Surrogate-model predictions

{"formula": "2H-WSe2", "case": "complex of Sn replacing a W atom and a Ta_W substitution", "xc": "ML-HSE06", "energy lowering upon pairing, Sn_W(-2) + Ta_W(-1) → Sn_W–Ta_W(-3) [eV]": -0.91}
{"formula": "monoclinic HfO2", "case": "vanadium interstitial defect adjacent to a Fe interstitial defect", "xc": "ML-hybrid DFT (HSE06)", "binding energy E_b for Fe(i)^••• + vanadium(i)^••• ⇌ (Fe(i)-vanadium(i))^•••••• (positive if bound) [eV]": -1.64}
{"formula": "α-quartz SiO2", "case": "Fe interstitial paired with an extra, interstitial Li atom", "xc": "ML-predicted HSE06", "remark": "shallow levels aren't counted", "transition level below conduction band (+2/+1) [eV]": 4.7}
{"formula": "cubic GaAs", "case": "F in place of one As atom next to an As_i interstitial", "xc": "ML-estimated HSE06", "remark": "shallow levels aren't counted", "transition level above valence band (+1/0) [eV]": 0.86}
{"formula": "silicon", "case": "nearest-neighbour pair of a single K atom replacing Si and Zn on the Si sublattice", "xc": "ML-estimated HSE06", "remark": "shallow levels aren't counted", "transition level above valence band (+1/0) [eV]": 0.46}
{"formula": "BN", "sg": "P63/mmc", "case": "Cr_int^0, hexagonal", "xc": "ML-estimated r2SCAN", "hopping barrier for long-range diffusion [eV]": 0.18}
{"formula": "rutile TiO2", "case": "single Te atom replacing O in the first coordination shell of the Mg-on-Ti substitution", "xc": "ML-estimated HSE06", "binding energy for Mg_Ti(-2) + Te_O(+6) → Mg_Ti–Te_O(+4) [eV]": 1.28}
{"formula": "diamond-cubic germanium", "case": "defect pair of Sb on a lattice site and the vanadium interstitial", "xc": "ML-DFT-HSE06", "binding energy of the complex (Fermi energy at the valence band edge, isolated defects minus complex) [eV]": -0.4}
{"formula": "4H-SiC", "case": "N substituting for Si and one B atom in place of a host Si atom side by side", "xc": "ML-estimated HSE06", "binding energy for E_F pinned at the valence band's top [eV]": 0.43}
{"formula": "bixbyite In2O3", "case": "single C atom replacing O as a nearest neighbour of Cl on the O sublattice", "xc": "ML-predicted HSE06", "binding energy of the pair in charge state 0 [eV]": 0.11}
{"formula": "hexagonal La2O3", "case": "Cu interstitial next to the Y-on-La substitution", "xc": "surrogate HSE06", "remark": "shallow levels aren't counted", "+1/-1 level, VBM-referenced [eV]": 4.53}
{"formula": "α-Al2O3", "sg": "R-3c", "case": "first-neighbour pair formed by a single Li atom replacing Al and a single P atom replacing Al", "xc": "surrogate HSE06", "pair binding energy at total charge 0 [eV]": 2.18}
{"formula": "monoclinic ZrO2", "sg": "P21/c", "case": "Li_Zr-Si_Zr complex", "xc": "ML-estimated HSE06", "remark": "shallow levels aren't counted", "transition level for +1/0 relative to the VBM [eV]": 0.8}
{"formula": "beta-Ga2O3", "case": "nearest-neighbor pair of interstitial iron and an aluminum atom occupying a gallium site", "xc": "ML-estimated HSE06", "E_B (neutral) [eV]": 0}
{"formula": "zinc-blende InP", "sg": "F-43m", "case": "single As atom replacing P paired with Ba substituting for In at nearest-neighbour distance", "xc": "ML-HSE06", "binding energy in the neutral charge state [eV]": 0.12}
{"formula": "zinc-blende ZnTe", "case": "nearest-neighbor pair of the zinc vacancy and carbon in place of one tellurium atom", "xc": "surrogate HSE06", "remark": "shallow levels aren't counted", "-2/-3 charge-state transition energy above the VBM [eV]": 0.96}